Machine-learning estimates, not calculations

When the Ge(In)–Te(O) complex in bixbyite indium(III) oxide is calculated with ML-predicted HSE, the E_bind (Ge(In)[+] + Te(O)[2+] → (Ge(In)-Te(O))[3+], isolated defects minus complex) is 0.08 eV.
When the Si(W)–Co(i) complex in 2H-tungsten diselenide (#194) is calculated with surrogate HSE, the E_bind (Si(W)[-] + Co(i)[+] → (Si(W)-Co(i))[0], isolated defects minus complex) is 0.67 eV.
We ran ML-HSE on the Lu(Hf)–Sc(Hf) complex in hafnia (HfO2) (#29) and found that its E_bind (Fermi energy at the conduction band edge, isolated defects minus complex) is -0.15 eV.
When the C(O)–Sb(Sn) complex in rutile tin dioxide is calculated with ML-HSE, the E_bind (C(O)[2+] + Sb(Sn)[+] → (C(O)-Sb(Sn))[3+], isolated defects minus complex) is -0.41 eV.